Estimated by a model fitted to DFT

A B–Ti defect pair (B_Ga–Ti_Ga) in gallium nitride was studied in ML-estimated hybrid DFT (HSE06), where its binding energy of the complex (neutral defects, > 0 is attractive) equals 0.15 eV.

Within surrogate hybrid DFT (HSE06), a Ge–O defect pair (Ge_Ga–O_As) in gallium arsenide is found to have a binding energy of the complex (neutral defects, > 0 is attractive) of 1.45 eV.